Learned estimates of DFT results for known or invented materials (not calculations).

We ran ML-r2SCAN on the (110) surface of CeCaFeMo6 (Imm2) and found that its γ_surf is 1.95 J m⁻².
We ran ML-r2SCAN on TiNbPd4 (Pmmm) and found that its bulk modulus K is 195 GPa.
When Mg15VFeAgW4 (R3m) is calculated with ML-r2SCAN, the shear modulus is 37.7 GPa.
We ran ML-PBEsol on Cd2Si5N8 (Pmn21) and found that its formation energy is -0.86 eV/atom.
When amorphous La46Se54 is calculated with ML-r2SCAN+rVV10 (remark: a learned potential made the glass), the density is 5.91 g/cc.
We ran ML-r2SCAN on Mg2TiAl2FeGe2 (Cmmm) and found that its formation energy is -0.22 eV/atom.
We ran ML-r2SCAN+rVV10 on a-Ge0.23Sb0.15Se0.3S0.32 (remark: a learned potential made the glass) and found that its formation energy per atom (E_form) is -0.22 eV/atom.
We ran ML-r2SCAN+rVV10, without spin-orbit coupling, over all directions on La2InAlO6 (P21/c) and found that its average electron effective mass is 0.63 m0.
We ran ML-r2SCAN on Zn4P6ClF (C2/c) and found that its average electron effective mass is 0.45 m0.
We ran ML-r2SCAN on RhPtAl(210) (Pnma) and found that its work function is 4.93 eV.
We ran ML-r2SCAN+rVV10 on monolayer PtSe2 on In(101) and found that its work of adhesion W_adh for rigid separation is 0.56 J m⁻².
We ran ML-PBEsol+SOC on Ti6ZnAl (P4/mmm) and found that its electrical resistivity at 300 K is 72 μΩ cm.
We ran ML-r2SCAN on Ba2SrAl2N4 (P2/c) and found that its ε_s is 21.6.
When the (110) surface of Ga4Au3Pt (P4/mmm) is calculated with ML-r2SCAN, the work function is 4.55 eV.
When Ba3In2Sn7 (R-3m) is calculated with ML-r2SCAN, the shear modulus is 15.2 GPa.
When YAu3O6 (C2/m) is calculated with ML-r2SCAN, the effective mass (holes) is 2.06 m0.
When Co15GeB16(20-1) (Cm) is calculated with ML-r2SCAN, the γ_surf is 2.00 J m⁻².
We ran ML-r2SCAN+rVV10 on LaCoSb3 (Pbcm) and found that its ω_p is 3.14 eV.
When Ti4CSb (C2/c) is calculated with ML-r2SCAN, the electrical resistivity at 300 K is 86 μΩ cm.
When TlHg(VO3)Cl2 (P63/mmc) is calculated with ML-HSE06, the high-frequency dielectric constant is 4.00.
We ran ML-r2SCAN on Th2BC (Cmcm) and found that its shear modulus is 55 GPa.
We ran an ML model of the study of a defect (r2SCAN+rVV10, against HSE06's band edges) on Pt incorporated on the In sublattice (Pt_In) in indium(III) phosphide (F-43m) (remark: further charges may be stable) and found that its defect formation energy at mid-gap under the most favorable growth conditions is 2.87 eV.
When AgCdCl3(11-26) (R3c) is calculated with ML-r2SCAN+rVV10, the γ_surf is 0.37 J m⁻².
We ran ML-r2SCAN+rVV10 on the interface between molybdenum (110) and barium sulfate (001) (baryte type) (remark: this method failed a lab check) and found that its interfacial work of separation is 0.62 J m⁻².
We ran ML-r2SCAN on a dilute Ag solute in Sn (I41/amd) and found that its solution energy E_sol (elemental solute reference) is 0.42 eV.
We ran ML-r2SCAN with HSE06 band edges on a S vacancy (V_S) in ordered MgSe0.2S0.8 (I4/mmm) (remark: further charges may be stable) and found that its charge-state transition level (0/1+) referenced to the VBM is 2.53 eV.
When Sr2AgP(010) (Cmcm) is calculated with ML-r2SCAN+rVV10, the γ_surf is 0.61 J m⁻².
When a Pa-3 ruthenium ditelluride (111)/Fd-3m carbon (111) heterostructure is calculated with ML-r2SCAN+rVV10 with HSE06 band edges, the VBO (RuTe2 − C) is 0.50 eV.
We ran ML-HSE06+SOC on the In0.125Ga0.875As0.125Sb0.875/Al0.8125In0.1875As interface, pseudomorphic on In0.125Ga0.875Sb(110) (remark: this method failed a lab check) and found that its CBO (In0.1875Al0.8125As − In0.125Ga0.875As0.125Sb0.875) is 0.03 eV.
When V_O migration in Zr4TlIrSe6O5 (I4mm) (path: the easiest) is calculated with ML-r2SCAN+U on a learned potential's paths, the migration barrier is 1.45 eV.
When I41/a calcium tungstate (001)/Immm Li2PdO2 (001) is calculated with ML-r2SCAN+rVV10 (remark: this method failed a lab check), the interfacial work of separation is 0.89 J m⁻².
When Na2TlAcO4 (I-4m2) is calculated with ML-r2SCAN+U, the estimated bandgap is 0.99 eV.